Machine-learning estimates, not calculations

We ran ML-r2SCAN+rVV10 on F-43m InP(110) on Pmc21 ScAlN2(110) [wurtzite (10-10)] and found that its work of separation is 1.2 J/m².
When InTe (100) [Fm-3m] covered by LuPd (110) [Pm-3m] is calculated with ML-r2SCAN+rVV10, the work of separation is 1.7 J/m².
We ran ML-r2SCAN+rVV10 on a film of Zn (0001) on Ti-ended PbTiO<sub>3</sub> (100) (remark: this method failed a lab check: a work of adhesion's change between two substrates) and found that its work of separation is 0.7 J/m².
When PrCd (111) [Pm-3m] covered by NbN (10-10) [P-6m2] is calculated with ML-r2SCAN+rVV10, the work of separation is 2.2 J/m².
We ran ML-r2SCAN+rVV10 on Al<sub>2</sub>TiO<sub>5</sub> (010) [Cmcm] covered by Fe<sub>3</sub>Al<sub>2</sub>Si<sub>4</sub> (010) [Cmcm] (remark: this method failed a lab check: work of separation) and found that its work of separation is 1.9 J/m².
When SnTe (100) [Fm-3m] covered by PdS (001) [P4<sub>2</sub>/m] is calculated with ML-r2SCAN+rVV10, the work of separation is 1 J/m².
We ran ML-r2SCAN+rVV10 on AgGaSe<sub>2</sub> (101) [I-42d] covered by CuI (110) [F-43m] and found that its work of separation is 0.2 J/m².
We ran ML-r2SCAN+rVV10 on I4/mcm Pt3Ge(211) on P63/mmc Mg(10-10) and found that its work of separation is 3.2 J/m².
We ran ML-r2SCAN+rVV10 on Al (111) [Fm-3m] covered by ZrMo<sub>2</sub> (110) [Fd-3m] and found that its work of separation is 4 J/m².
We ran ML-r2SCAN+rVV10 on InSb (110) [F-43m] covered by GdScO<sub>3</sub> (001) [Pnma] and found that its work of separation is 0.7 J/m².
When P-3m1 TiTe2(0001) on P21/m TaS3(10-1) is calculated with ML-r2SCAN+rVV10, the work of separation is 0.2 J/m².
We ran ML-r2SCAN+rVV10 on NbB (111) [Cmcm] covered by NbN (10-12) [P-6m2] and found that its work of separation is 4.2 J/m².
We ran ML-r2SCAN+rVV10 on WB (112) [I4<sub>1</sub>/amd] covered by Ta (110) [Im-3m] and found that its work of separation is 5.5 J/m².
We ran ML-r2SCAN+rVV10 on BaMoO<sub>3</sub> (111) [Pm-3m] covered by NbO (100) [Pm-3m] and found that its work of separation is 2.7 J/m².
When NdMg<sub>2</sub> (110) [Fd-3m] covered by LuIr<sub>2</sub> (110) [Fd-3m] is calculated with ML-r2SCAN+rVV10, the work of separation is 3.7 J/m².
When Zr<sub>3</sub>Te (100) [I-4] covered by NbAs (001) [I4<sub>1</sub>md] is calculated with ML-r2SCAN+rVV10, the work of separation is 3 J/m².